Estimated by a model fitted to DFT

magnesium tetraboride (101) (Pnma) covered by aluminum antimonide (110) (F-43m) / ML-estimated r2SCAN+rVV10 / work per unit area to separate the interface into two free surfaces 1.47 J/m²
magnesium diboride (10-11) (P6/mmm) covered by Ru<sub>7</sub>B<sub>3</sub> (10-10) (P6<sub>3</sub>mc) / ML-estimated r2SCAN+rVV10 / work per unit area to separate the interface into two free surfaces 3.9 J/m²